Machine-learning estimates, not calculations

compound & method & remark & work of separation W_sep [J/m^2] \\
\hline
film of Ta₂N(0001) (P3̄1m) on Ag₃Sn(100) (Pmmn) & ML-r2SCAN+rVV10 & - & 3.46 \\
film of Ti₅Si₃(101̄0) (P6₃/mcm) on OsP₂(010) (Pnnm) & ML-r2SCAN+rVV10 & this method failed a lab check: work of separation & 3.8 \\